Formula, Space group, Case, Method, Remark, Result
O16PdZr7, Cc, -, ML-r2SCAN meta-GGA, -, incompressibility 184 GPa
KYO2, R-3m, -, ML-r2SCAN meta-GGA, without LO-TO splitting, highest phonon wavenumber at q = 0 (without LO–TO splitting) 484 cm^-1
"Cs2SnCl6(111)/Cu2WS4(001) interface, fit 2", -, -, ML-r2SCAN+rVV10 with HSE06 band edges, -, band offset VBM(film) − VBM(substrate) -1.62 eV
AsBePSn, I212121, Sb dopant on a Sn site, ML-HSE06 hybrid DFT, further charges may be stable, transition level ε(+/0) measured from the VBM 1.04 eV
GeRhTa, F-43m, -, ML-r2SCAN meta-GGA, -, electron effective mass 0.33 mₑ
GeLa4P2Se, P2/m, -, ML-r2SCAN+rVV10, -, estimated Eg 0.00 eV
BL Li2TeO3, -, -, ML-r2SCAN+rVV10, this method failed a lab check, ideal work of separation 0.274 J/m2
Br6CaTi, P-31m, -, ML-PBE0, -, high-frequency dielectric constant ε∞ 3.79
BaLaCdO2(BO3), P4bm, -, "ML-r2SCAN, quasi-harmonic to first order", -, mean linear thermal expansion coefficient at 300 K from r2SCAN 11.1 10⁻⁶/K
F6Ga2Mg, I-4, -, ML-r2SCAN meta-GGA, -, electron effective mass 1.07 mₑ
ordered BeSiSb0.2As1.8, I-42d, "Si interstitial, at the allowed chemical potentials that minimize its formation energy", ML-r2SCAN with HSE06 band edges, further charges may be stable, formation energy with the Fermi level at midgap 4.16 eV
Bi2CaO6Si, C2/c, -, ML-r2SCAN meta-GGA, -, estimated Eg 3.33 eV
"SiO2/HfO2 (amorphous, oxide dipole layer with Al/Zr = 50/50, Al + Zr dose: 3.6×10¹⁴ atoms/cm²)", -, -, ML-r2SCAN meta-GGA, a learned potential made the glass; this method failed a lab check; the HfO2 is largely crystalline, Vth shift 0.038 V
diamond(110)/NbIr3 interface, -, -, ML-r2SCAN meta-GGA, -, energy per unit interface area 4.62 J/m2
diamond(110)/Ca3Au interface, -, -, ML-r2SCAN with HSE06 band edges, this method failed a lab check, electron Schottky barrier 4.00 eV
rhombohedral Ga2O3(0001)/Te(10-10) interface, -, -, ML-r2SCAN+rVV10 with HSE06 band edges, -, band offset VBM(film) − VBM(substrate) -2.44 eV